Surrogate-model predictions

Pm-3m ScPt(110) on Cmc21 HfGeTe4(010)
functional: estimated r²SCAN+rVV10
remark: this method failed a lab check: work of separation
work per unit area to separate the interface into two free surfaces: 0.98 J/m^2

monoclinic In2Ge2O7(110) covered by fcc Cu(110)
functional: estimated r²SCAN+rVV10
remark: this method failed a lab check: work of separation
work per unit area to separate the interface into two free surfaces: 1.58 J/m^2

tetragonal NbAs(101) covered by cubic Fe(110)
functional: estimated r²SCAN+rVV10
work per unit area to separate the interface into two free surfaces: 3.72 J/m^2

cubic BeSe(110) covered by orthorhombic P(010)
functional: estimated r²SCAN+rVV10
work per unit area to separate the interface into two free surfaces: 0.24 J/m^2

cubic ZrMo2(111) covered by B35 CoSn(0001)
functional: estimated r²SCAN+rVV10
work per unit area to separate the interface into two free surfaces: 5.02 J/m^2

Im-3m Li(110) on P42/mnm Ti2N(111)
functional: estimated r²SCAN+rVV10
work per unit area to separate the interface into two free surfaces: 1.95 J/m^2

L12 PaIr3(100) covered by orthorhombic Pd3Te2(021)
functional: estimated r²SCAN+rVV10
work per unit area to separate the interface into two free surfaces: 2.84 J/m^2

Ag(001) coating on Ta-terminated aluminium diboride-structured TaB2(0001)
functional: estimated r²SCAN+rVV10
remark: this method has passed no lab check, and failed one on pairs that react
reversible work per unit area to separate the interface into two free surfaces: 3.21 J/m^2

R-3m As(0001) on R-3m RbTbSe2(10-11)
functional: estimated r²SCAN+rVV10
remark: this method failed a lab check: work of separation
work per unit area to separate the interface into two free surfaces: 0.24 J/m^2

tetragonal Ta2Ni(110) covered by hexagonal Zr(0001)
functional: estimated r²SCAN+rVV10
work per unit area to separate the interface into two free surfaces: 4.55 J/m^2

Pnma NiSi(001) on I-42d CuBSe2(103)
functional: estimated r²SCAN+rVV10
remark: this method failed a lab check: work of separation
work per unit area to separate the interface into two free surfaces: 1.46 J/m^2

rhombohedral CuAlO2(01-12) covered by hexagonal MoSe2(0001)
functional: estimated r²SCAN+rVV10
work per unit area to separate the interface into two free surfaces: 0.46 J/m^2

Cmce CoGe2(110) on Fm-3m MgO(100)
functional: estimated r²SCAN+rVV10
remark: this method failed a lab check: work of separation
work per unit area to separate the interface into two free surfaces: 0.81 J/m^2

trigonal Ti6O(10-10) covered by β-Ta2N(10-10)
functional: estimated r²SCAN+rVV10
work per unit area to separate the interface into two free surfaces: 5.99 J/m^2

fluorite-type PtIn2(111) covered by trigonal Ta2C(10-10)
functional: estimated r²SCAN+rVV10
work per unit area to separate the interface into two free surfaces: 2.98 J/m^2

rhombohedral MgTiO3(0001) covered by hexagonal FeSn(0001)
functional: estimated r²SCAN+rVV10
remark: this method failed a lab check: work of separation
work per unit area to separate the interface into two free surfaces: 0.7 J/m^2